Estimates for ideal, clean interfaces

Q: What does estimated r²SCAN+rVV10 give for I4/mmm Gd<sub>2</sub>BiO<sub>2</sub>(103) grown on P2<sub>1</sub>/m Nb<sub>2</sub>Se<sub>3</sub>(10-1)?
A: The interfacial work of separation is 0.92 J m-2.

Q: What does estimated r²SCAN+rVV10 give for Fm-3m Ag(110) grown on P6<sub>3</sub>/mmc TaS<sub>2</sub>(0001)?
A: The interfacial work of separation is 1.34 J m-2.

Task: estimate the estimated r²SCAN+rVV10 result for Pmmn RuB<sub>2</sub>(100) grown on I4/mmm Pt<sub>2</sub>Si(101).
Answer: interfacial work of separation 3.13 J m-2

Q: What does estimated r²SCAN+rVV10 give for P63/mmc MnAs(10-10) on P3121 GeO2(10-10) (remark: this method failed a lab check: work of separation)?
A: The interfacial work of separation is 1.55 J m-2.

Task: estimate the estimated r²SCAN+rVV10 result for Im-3m Nb(111) grown on R-3m RbDyS<sub>2</sub>(10-14) (remark: this method failed a lab check: work of separation).
Answer: interfacial work of separation 1.76 J m-2

Task: estimate the estimated r²SCAN+rVV10 result for I4/mmm WSi<sub>2</sub>(101) grown on I-43d Y<sub>2</sub>C<sub>3</sub>(100).
Answer: interfacial work of separation 2.36 J m-2

Q: What does estimated r²SCAN+rVV10 give for P6<sub>3</sub>/mcm Hf<sub>5</sub>Ge<sub>3</sub>(10-10) grown on Pna2<sub>1</sub> CdP<sub>2</sub>(100) (remark: this method failed a lab check: work of separation)?
A: The interfacial work of separation is 2.03 J m-2.

Task: estimate the estimated r²SCAN+rVV10 result for P6/mmm LaCu<sub>2</sub>(0001) grown on Cmcm NaAlF<sub>4</sub>(010) (remark: this method failed a lab check: work of separation).
Answer: interfacial work of separation 0.38 J m-2

Q: What does estimated r²SCAN+rVV10 give for P-42<sub>1</sub>c Pd<sub>4</sub>Se(110) grown on I-42d CuInS<sub>2</sub>(110) (remark: this method failed a lab check: work of separation)?
A: The interfacial work of separation is 1.86 J m-2.

Q: What does estimated r²SCAN+rVV10 give for I4<sub>1</sub>/amd Mo<sub>2</sub>N(001) grown on Fm-3m Cu(110)?
A: The interfacial work of separation is 2.92 J m-2.

Task: estimate the estimated r²SCAN+rVV10 result for Im-3m Fe(110) on P3221 SiO2(01-11) (remark: this method failed a lab check: work of separation).
Answer: interfacial work of separation 1.96 J m-2

Q: What does estimated r²SCAN+rVV10 give for Im-3m Ta(111) grown on P4/mmm SrNb<sub>4</sub>O<sub>6</sub>(001)?
A: The interfacial work of separation is 2.38 J m-2.